Machine-learning estimates, not calculations

| Crystal | Space group | System | Theory | Result |
|---|---|---|---|---|
| LiTaO3 | R3c | S_O + V_O complex in the +2 charge state, rhombohedral | surrogate HSE06 | kinetic barrier to long-range diffusion 2.08 eV |
| GaSb | F-43m | B on Ga moving with a neighbouring V_Ga in charge state +1, zinc-blende | surrogate r2SCAN | hopping barrier for long-range diffusion 2.03 eV |
| β-Si3N4 | - | P_i, q = +3 | ML-predicted r2SCAN | migration barrier 0.58 eV |
| 3C-SiC | - | Cu_Si + V_Si complex carrying total charge +2 | ML-predicted HSE06 | energy barrier for diffusion (excluding formation) 4.8 eV |